cubic Os6CrSn (Pm-3); ML-DFT (r2SCAN); degree of transport spin polarisation 6 %
trigonal RuNi5 (P31m); ML-DFT (r2SCAN); degree of transport spin polarisation 13 %